triclinic MgZr(PO<sub>4</sub>)<sub>2</sub> [#2] was studied in ML-DFT-r2SCAN, where its hole mass equals 4.4 m_e.